Estimates for ideal, clean interfaces

According to surrogate r2SCAN+rVV10, the V<sub>3</sub>B<sub>4</sub>(001)/BaMg<sub>2</sub>As<sub>2</sub>(0001) interface (remark: this method failed a lab check: work of separation) has a W<sub>sep</sub> of 1.79 J m-2. At the surrogate r2SCAN+rVV10 level, the AuZn(110)/HfB<sub>2</sub>(10-11) interface shows a W<sub>sep</sub> of 2.82 J m-2.